Estimates from a network trained on simulations for materials that may not exist (not first-principles results)

[ML-r2SCAN] Mn2AlCo5Si5 [R-3m, No. 166], (11-20) surface: vacuum work function = 4.84 eV
[ML-r²SCAN, from the Fermi surface] Al6Bi15Pb3O38 [C2/m, No. 12]: average plasma frequency ωp = 0.84 eV
[ML-r²SCAN+U+rVV10] K2TlNiF6 [P21, No. 4]: B0 = 54 GPa
[ML-r2SCAN] amorphous Ni0.88La0.08Ca0.04 (remark: a learned potential made the glass; the modulus is about 15% above a fully relaxed glass's): elastic modulus = 97 GPa
[ML-r2SCAN] Mn10Ga6Si [P-31m]: B0 = 92 GPa
[ML-evGW0] Sr5P8 [C2/m, No. 12]: predicted bandgap = 2.23 eV
[ML-r²SCAN+rVV10] double perovskite CaSr2IrO6: shear modulus = 59 GPa
[ML-r²SCAN+rVV10 with HSE06 band edges] Sr3V2O8(01-12) (R-3m)/Rb2O(110) (Fm-3m) heterojunction: valence band offset ΔEv (positive if lower in Rb2O) = -3.22 eV
[ML-r²SCAN+rVV10] bilayer Nb3TiI7 (remark: this method failed a lab check): W_sep = 0.247 J/m2
[ML-HSE06] Tl3Np2TiS6 [C2/m, No. 12]: predicted bandgap = 0.86 eV
[ML-r²SCAN+rVV10] Na2Sc2NpS6 [C2/m, No. 12]: electron effective mass m* = 4.8 mₑ
[ML-HSE06] MgAg2S2 [Fddd, No. 70]: predicted bandgap = 1.92 eV